Surrogate-model predictions for possibly hypothetical materials (not first-principles results).

P4/nmm SrHBr(001) on P42/mnm TiO2(100); ML-r2SCAN+rVV10 (remark: this method failed a lab check); work of separation: 0.23 J/m²
WC-type MoP (10$\bar{1}$1) with a hexagonal Mg (0001) overlayer; ML-r2SCAN+rVV10 (remark: this method failed a lab check); work of separation: 2.31 J/m²
orthorhombic Rb$_{2}$PtS$_{2}$ (011) with a cubic Ir (111) overlayer; ML-r2SCAN+rVV10 (remark: this method failed a lab check); work of separation: 0.93 J/m²
Pbcn V2C(110) on Cmcm LaRh(010); ML-r2SCAN+rVV10 (remark: this method failed a lab check); work of separation: 3.05 J/m²
trigonal Nd$_{2}$O$_{2}$Se (01$\bar{1}$1) with a cubic AgCl (100) overlayer; ML-r2SCAN+rVV10 (remark: this method failed a lab check); work of separation: 0.88 J/m²
hexagonal MoSe$_{2}$ (0001) with an orthorhombic Ru$_{5}$Si$_{3}$ (110) overlayer; ML-r2SCAN+rVV10 (remark: this method failed a lab check); work of separation: 1.21 J/m²
monoclinic MoO$_{2}$ (010) with a monoclinic Ag$_{2}$SiS$_{3}$ (10$\bar{1}$) overlayer, coincidence cell 4; ML-r2SCAN+rVV10 (remark: this method failed a lab check); work of separation: 0.55 J/m²
cubic RbF (100) with a hexagonal InGaO$_{3}$ (11$\bar{2}$0) overlayer, coincidence cell 2; ML-r2SCAN+rVV10 (remark: this method failed a lab check); work of separation: 0.81 J/m²
monoclinic BiVO$_{4}$ (010) with a cubic FeCo (110) overlayer; ML-r2SCAN+rVV10 (remark: this method failed a lab check); work of separation: 1.62 J/m²
trigonal Ta$_{2}$C (0001) with a rutile RuO$_{2}$ (110) overlayer, coincidence cell 4; ML-r2SCAN+rVV10 (remark: this method failed a lab check); work of separation: 5.15 J/m²
Fm-3m LiI(100) on P-4m2 InGaAs2(001) [zincblende (100)]; ML-r2SCAN+rVV10 (remark: this method failed a lab check); work of separation: 0.45 J/m²
tetragonal ZrAl$_{3}$ (001) with a cubic GaP (110) overlayer; ML-r2SCAN+rVV10 (remark: this method failed a lab check); work of separation: 1.82 J/m²
TiRuO$_{4}$ (001) (P$\bar{1}$) [baddeleyite (001)] with a CsCl-type TmTl (100) overlayer; ML-r2SCAN+rVV10 (remark: this method failed a lab check); work of separation: 5.95 J/m²
trigonal GaPO$_{4}$ (0001) with an orthorhombic BaTiO$_{3}$ (100) overlayer; ML-r2SCAN+rVV10 (remark: this method failed a lab check); work of separation: 1.99 J/m²
hexagonal Ti$_{2}$AlC (0001) with a cubic SrF$_{2}$ (110) overlayer; ML-r2SCAN+rVV10 (remark: this method failed a lab check); work of separation: 1.34 J/m²
P4/nmm HfSiS(001) on R-3m Sb(0001); ML-r2SCAN+rVV10 (remark: this method failed a lab check); work of separation: 0.35 J/m²
tetragonal InGaAs$_{2}$ (112) [zincblende (110)] with a β-K$_{2}$SO$_{4}$ (001) overlayer; ML-r2SCAN+rVV10 (remark: this method failed a lab check); work of separation: 0.29 J/m²
cubic Si (100) with a tetragonal CuMnAs (001) overlayer, coincidence cell 4; ML-r2SCAN+rVV10 (remark: this method failed a lab check); work of separation: 3.04 J/m²
antiperovskite K$_{3}$AuO (110) with a rock-salt KF (100) overlayer, coincidence cell 2; ML-r2SCAN+rVV10 (remark: this method failed a lab check); work of separation: 0.29 J/m²
P63/mmc Ti(10-11) on I4/mcm KInTe2(100); ML-r2SCAN+rVV10 (remark: this method failed a lab check); work of separation: 1.99 J/m²
cubic Gd$_{2}$O$_{3}$ (110) with a tetragonal HfO$_{2}$ (001) overlayer; ML-r2SCAN+rVV10 (remark: this method failed a lab check); work of separation: 1.97 J/m²
cubic YN (100) with a fluorite CaF$_{2}$ (110) overlayer; ML-r2SCAN+rVV10 (remark: this method failed a lab check); work of separation: 0.89 J/m²
orthorhombic CsPbBr$_{3}$ (010) with a rutile RuO$_{2}$ (100) overlayer; ML-r2SCAN+rVV10 (remark: this method failed a lab check); work of separation: 0.80 J/m²
antiperovskite Ti$_{3}$AlN (100) with a hexagonal YB$_{2}$ (11$\bar{2}$0) overlayer; ML-r2SCAN+rVV10 (remark: this method failed a lab check); work of separation: 3.12 J/m²
cubic ZnSe (100) with a tetragonal Cs$_{2}$HgO$_{2}$ (001) overlayer; ML-r2SCAN+rVV10 (remark: this method failed a lab check); work of separation: 0.57 J/m²
cubic CuI (110) with an orthorhombic GeS (100) overlayer; ML-r2SCAN+rVV10 (remark: this method failed a lab check); work of separation: 0.20 J/m²
P4/nmm BaHI(001) on I-4 ZnGa2S4(100); ML-r2SCAN+rVV10 (remark: this method failed a lab check); work of separation: 0.15 J/m²
rock-salt LuN (100) with a rhombohedral Bi$_{2}$Se$_{3}$ (0001) overlayer; ML-r2SCAN+rVV10 (remark: this method failed a lab check); work of separation: 0.54 J/m²
monoclinic As$_{2}$Se$_{3}$ (010) with a cubic HfN (100) overlayer; ML-r2SCAN+rVV10 (remark: this method failed a lab check); work of separation: 1.54 J/m²
P42/mnm GeO2(100) on Cmcm InPO4(010); ML-r2SCAN+rVV10 (remark: this method failed a lab check); work of separation: 0.77 J/m²
GeC$_{2}$N$_{4}$ (111) (Pn$\bar{3}$m) with a rhombohedral Ba$_{2}$PCl (01$\bar{1}$2) overlayer, coincidence cell 3; ML-r2SCAN+rVV10 (remark: this method failed a lab check); work of separation: 1.11 J/m²
orthorhombic Sb$_{2}$Se$_{3}$ (100) with an orthorhombic Ca$_{3}$SiO (110) overlayer; ML-r2SCAN+rVV10 (remark: this method failed a lab check); work of separation: 1.47 J/m²